Compound	Space group	Method	Direct-transition absorption coefficient α(589 nm) [per μm]
SrInCuIr2O10	P-1	ML-r²SCAN shifted to the HSE06 gap	36.8